According to ML-r2SCAN+U and HSE06, CoV(AsO4)2F2 (space group P-1) has a static εr of 17.2.
At the ML-r²SCAN level, Ba4SrZnRu5 (space group Cccm) shows a ΔEf of 0.02 eV atom⁻¹.
According to ML-HSE06, BaTcO3 (space group Pm-3m) has an estimated bandgap energy of 2.64 eV.
According to ML-r2SCAN+rVV10, Cu2Pd(NH3)2(CN)6 (space group P-3m1) has a me* of 3.0 m₀.